{"formula": "Au2Sn3Cu2Ti5Zr4", "sg": "P4/mmm", "xc": "ML-r2SCAN meta-GGA", "plasma frequency [eV]": 2.2}
{"formula": "Ni2SiTe6", "sg": "P-31m", "xc": "ML-r2SCAN+rVV10", "plasma frequency [eV]": 3.6}
{"formula": "Zn4CuSr", "sg": "P21/m", "xc": "ML-r2SCAN meta-GGA", "plasma frequency [eV]": 4.9}
{"formula": "Ni7Cu6Zn2Pa3", "sg": "R3m", "xc": "ML-r2SCAN meta-GGA", "plasma frequency [eV]": 2.5}
{"formula": "Cs6Te4PtRhAu14", "sg": "R-3m", "xc": "ML-r2SCAN+rVV10", "plasma frequency [eV]": 1.8}
{"formula": "MgMn4Te8", "sg": "F-43m", "xc": "ML-r2SCAN meta-GGA", "plasma frequency [eV]": 2.4}
{"formula": "ordered Al1.5In1.5Sn", "sg": "Cmcm", "xc": "ML-r2SCAN meta-GGA", "plasma frequency [eV]": 6.6}
{"formula": "LaBZr3", "sg": "I4mm", "xc": "ML-r2SCAN meta-GGA", "plasma frequency [eV]": 3.2}
{"formula": "Pt6Ni5Co", "sg": "Cmmm", "xc": "ML-r2SCAN meta-GGA", "plasma frequency [eV]": 6.1}
{"formula": "LaZn2Fe12CoRh3", "sg": "P-3m1", "xc": "ML-r2SCAN meta-GGA", "plasma frequency [eV]": 3.5}
{"formula": "V7MgS10", "sg": "Pmm2", "xc": "ML-r2SCAN, from the Fermi surface", "average Drude plasma frequency [eV]": 0.4}
{"formula": "GaCu3B8Au6", "sg": "Pmmm", "xc": "ML-r2SCAN meta-GGA", "plasma frequency [eV]": 4.3}
{"formula": "Sc6Ni3Sb2Pd11Au", "sg": "I41md", "xc": "ML-r2SCAN meta-GGA", "plasma frequency [eV]": 3.0}
{"formula": "Hf2TaC3", "sg": "P-3m1", "xc": "ML-r2SCAN meta-GGA", "plasma frequency [eV]": 5.3}
{"formula": "Rb3Sr(BO3)2", "sg": "P-3m1", "xc": "ML-r2SCAN meta-GGA", "plasma frequency [eV]": 0.7}
{"formula": "Mn3Ni10Pd3W12", "sg": "Immm", "xc": "ML-r2SCAN meta-GGA", "plasma frequency [eV]": 2.6}
{"formula": "Co2Bi2O7", "sg": "Fd-3m", "xc": "ML-r2SCAN+U", "plasma frequency [eV]": 1.6}
{"formula": "Pt2InF8", "sg": "Immm", "xc": "ML-r2SCAN+U", "plasma frequency [eV]": 2.0}
{"formula": "GaIn2Ti3", "sg": "Cmmm", "xc": "ML-r2SCAN meta-GGA", "plasma frequency [eV]": 3.4}
{"formula": "Sn4TaPt", "sg": "I4/mcm", "xc": "ML-r2SCAN meta-GGA", "plasma frequency [eV]": 3.6}
{"formula": "Cu3Ti3CaSr2Ge6", "sg": "P4/mmm", "xc": "ML-r2SCAN meta-GGA", "plasma frequency [eV]": 2.5}
{"formula": "Ga3AuNi2", "sg": "P4/mmm", "xc": "ML-r2SCAN meta-GGA", "plasma frequency [eV]": 6.8}
{"formula": "NiFe3La18I2", "sg": "P4mm", "xc": "ML-r2SCAN meta-GGA", "plasma frequency [eV]": 1.8}
{"formula": "Sr6C2O2N", "sg": "C2/m", "xc": "ML-r2SCAN meta-GGA", "plasma frequency [eV]": 1.5}
{"formula": "Ta4B2N3", "sg": "P-1", "xc": "ML-r2SCAN meta-GGA", "intraband plasma energy at the r2SCAN level [eV]": 4.0}
{"formula": "CuNb4GeC2", "sg": "P-6m2", "xc": "ML-r2SCAN meta-GGA", "plasma frequency [eV]": 3.4}
{"formula": "Ni2Rh2GeSi", "sg": "Pmc21", "xc": "ML-r2SCAN meta-GGA", "plasma frequency [eV]": 2.7}
{"formula": "Al3Pt2IrLa3", "sg": "P-62m", "xc": "ML-r2SCAN meta-GGA", "plasma frequency [eV]": 3.4}
{"formula": "CsPd2H4", "sg": "I4/mmm", "xc": "ML-r2SCAN meta-GGA", "plasma frequency [eV]": 4.1}
{"formula": "PdAu4Hf", "sg": "Cmmm", "xc": "ML-r2SCAN meta-GGA", "plasma frequency [eV]": 4.2}
{"formula": "BaPdPtZn", "sg": "Pmn21", "xc": "ML-r2SCAN meta-GGA", "plasma frequency [eV]": 3.7}
{"formula": "Ga4Zn3Sr2Ge", "sg": "P-4m2", "xc": "ML-r2SCAN meta-GGA", "plasma frequency [eV]": 4.7}